a-Sb38Se48Te14 by ML-r2SCAN+rVV10 (remark: a learned potential made the glass) -> density 5.4 g/cm^3
a-Ge16S42Se26Te16 by ML-r2SCAN+rVV10 (remark: a learned potential made the glass) -> density 3.7 g/cm^3